Within ML-DFT-r2SCAN, HgNa2F6 in Pnnm is found to have a CBM effective mass of 25.7 m_e. Within ML-DFT-r2SCAN, PtRe on amorphous HfO2 (remark: a learned potential made the glass) is found to have a work per unit area to separate the interface without relaxation of 1.94 J m-2. a (021)-oriented NbMgB4 surface in Pbam was studied in ML-DFT-PBEsol, where its γ_surf equals 2.60 J m-2. BaRaSn4Cl12 in R3c was studied in ML-r2SCAN+rVV10 and HSE06, where its optical dielectric constant equals 3.75. Within ML-r2SCAN on a learned potential's paths, V_Y migration in Y24P9Pt7Se18 in Immm (path: the easiest) is found to have a migration energy barrier of 1.97 eV. Nitrogen incorporated on the selenium sublattice (N_Se) in LaSrAsSe in R3m was studied in ML-r2SCAN+rVV10 with HSE06 band edges (remark: further charges may be stable), where its acceptor level (−/0) above E_v equals 0.05 eV. Within ML-DFT-r2SCAN, B31.6Ta6O62.4 glass (remark: a learned potential made the glass) is found to have a static k value of 5.57. WMnCd2S6 in C2 was studied in ML-r2SCAN+rVV10, where its formation energy equals -0.68 eV atom⁻¹. Within ML-PBEsol+U, alpha-Cr2O3 (remark: without LO-TO splitting) is found to have a highest-frequency Γ mode without LO–TO splitting of 670 cm⁻¹. Within ML-DFT-r2SCAN, PtRb6Ge2O2S6 in P-1 is found to have a predicted energy band gap of 2.51 eV. ordered Ba0.5Ca0.5AgVO4 in P-3 was studied in ML-DFT-r2SCAN, where its optical dielectric constant equals 4.10. Within ML-r2SCAN+rVV10, amorphous P66Cu34 oxide (remark: a learned potential made the glass) is found to have an E_form of -2.11 eV atom⁻¹. Within ML-r2SCAN+rVV10, PaO3 in P21/m (remark: without LO-TO splitting) is found to have a highest-frequency Γ mode without LO–TO splitting of 850 cm⁻¹. Within ML-DFT-HSE06, amorphous Ga95Ta5 oxynitride with 14% N (remark: a learned potential made the glass) is found to have a predicted E_g (with band tails) of 3.57 eV. Ni2(Se2O5)(SeO3) in P-1 was studied in ML-DFT-r2SCAN (remark: without LO-TO splitting), where its highest-frequency Γ mode without LO–TO splitting equals 863 cm⁻¹. Within ML-HSE06+SOC, the junction between In0.125Al0.0625Ga0.8125Sb and HgxCd1−xSe (x = 0.3125), pseudomorphic on InAs0.6875Sb0.3125(001) (remark: this method failed a lab check) is found to have a valence band offset E_v(In0.125Al0.0625Ga0.8125Sb) − E_v(Hg0.3125Cd0.6875Se) of 1.04 eV. Pm-3m ScRh3(110) on Fm-3m HfO2(111) was studied in ML-r2SCAN+rVV10 (remark: this method failed a lab check), where its work of interfacial separation equals 1.85 J m-2. Sc3Sr5S8 in R-3m was studied in ML-DFT-r2SCAN, where its shear modulus of elasticity equals 45.3 GPa. Within ML-r2SCAN+D4, a (0001)-oriented Ga10Ir5Li14Si10 surface in R-3m is found to have a work function Φ of 3.51 eV. Within ML-DFT-r2SCAN, a neutral vacancy on the oxygen sublattice (V_O) in Ti2ZrO6 in Pbcn (O-rich limit) is found to have an E_f of 5.77 eV. amorphous Zn66In26Al8 oxide was studied in ML-DFT-r2SCAN (remark: a learned potential made the glass), where its static k value equals 13.2. Ni9Sc4Th2Ba in Pmm2 was studied in ML-DFT-r2SCAN, where its formation energy equals -0.36 eV atom⁻¹. P-6m2 WC(10-11) on P21/m TiS3(001) was studied in ML-r2SCAN+rVV10 with HSE06 band edges (remark: this method failed a lab check), where its Schottky barrier to the conduction band equals 0.13 eV. the BeCu–Ge(110) interface was studied in ML-r2SCAN with HSE06 band edges (remark: this method failed a lab check), where its Schottky barrier to the conduction band equals 0.51 eV.